formula, space group, system, functional, energy to exchange two nearby atoms [eV]
tetragonal ZnGeAs₂, "I-42d, tetragonal", "(Ge_Zn + Zn_Ge) defect complex, charge: 0", ML-r²SCAN, 0.89
orthorhombic NiCu₂SiS₄, "Pmn2₁, orthorhombic", "(Cu_Ni + Ni_Cu) defect complex, charge: 0", ML-r²SCAN, 0.13
FCo3, Pm-3m, "F and Co on each other's sites, charge: 0", ML-r²SCAN, 1.81
rhombohedral Co₂Te₂Se, "R-3m, rhombohedral", "(Co_Te + Te_Co) defect complex, charge: 0", ML-r2SCAN+rVV10, 3.84